Surrogate-model predictions

monoclinic HfO2, Na on Hf's site next to Zr on Hf's site by ML-estimated HSE06 → binding energy of the pair in charge state 0 0 eV